Approximate values from a learned model for known or invented materials (not first-principles results):

PbCeF6 [P2/c] by ML-r2SCAN+rVV10 → electron effective mass m* 48 m_e
C6H4N2O2S3 [P21/c] by ML-DFT (r2SCAN) → electron effective mass m* 6 m_e
InCd2LiS4 [Cm] by ML-DFT (r2SCAN) → electron effective mass m* 0.23 m_e
Re2Na3Rb2I3O20 [P-1] by ML-DFT (r2SCAN) → electron effective mass m* 4 m_e
Cu2K4H3N9 [P2_1/m] by ML-DFT (r2SCAN) → electron effective mass m* 2.0 m_e
SrCa2Ti2O7 [P42/mnm] by ML-DFT (r2SCAN) → electron effective mass m* 0.8 m_e
CrNaP2O7 [P2_1/c] by ML-r2SCAN+U → electron effective mass m* 6 m_e
Ti4Cd3ZnO12 [R3] by ML-DFT (r2SCAN) → electron effective mass m* 2.7 m_e
SnCaSr2Te4 [P2/m] by ML-r2SCAN+rVV10 → electron effective mass m* 0.4 m_e
ZrHfCaSrN4 [I-42d] by ML-DFT (r2SCAN) → electron effective mass m* 0.4 m_e
In10CuAgS16 [P-4m2] by ML-DFT (r2SCAN) → electron effective mass m* 0.15 m_e
C16H10CdCl2N10Se2 [P-1] by ML-r2SCAN+rVV10 → electron effective mass m* 6 m_e
LuCd2In9Sn2Se21 [P-1] by ML-r2SCAN+rVV10 → electron effective mass m* 0.16 m_e
KH2AsO4 [P2_1/c] by ML-DFT (r2SCAN) → electron effective mass m* 0.6 m_e
Ruddlesden–Popper Ti3La2K2O10 by ML-DFT (r2SCAN) → electron effective mass m* 0.7 m_e
Ga2NaKBr8 [R-3] by ML-r2SCAN+rVV10 → electron effective mass m* 0.5 m_e